1. melt-quenched amorphous Si₀.₇₅Zr₀.₁₄K₀.₁₁O₁.₈₄: ML-r²SCAN+rVV10 (remark: a learned potential made the glass) formation energy -3.0 eV/atom
2. a-Fe₀.₄₅Ni₀.₃₁B₀.₂₄: ML-r²SCAN (remark: a learned potential made the glass; the modulus is about 15% above a fully relaxed glass's) Young's modulus 165 GPa
3. Ca₅Ag₂Ge₂ [Cmce]: ML-r²SCAN plasma frequency 2.1 eV
4. NiMnSi2O6 [C2/c], (11-1) surface, from the bulk band edges: ML-HSE ionization potential 6.6 eV
5. amorphous Ta59P27Zr14: ML-r²SCAN (remark: a learned potential made the glass; the modulus is about 15% above a fully relaxed glass's) Young's modulus 176 GPa
6. Bi₂Se₃(0001)/GaSb(110): ML-r²SCAN+rVV10 (remark: this method failed a lab check) work of separation 0.3 J/m²
7. bilayer of Mn₃Se₄: ML-r²SCAN+rVV10 (remark: this method failed a lab check) work of separation 0.46 J/m²
8. KNaBe₂F₆ [C2/c]: ML-HSE predicted band gap 9.7 eV